Surrogate-model predictions

{"formula": "TaN", "case": "Si_N + V_N complex, WC-type", "xc": "ML-estimated r2SCAN", "migration barrier [eV]": 5.25}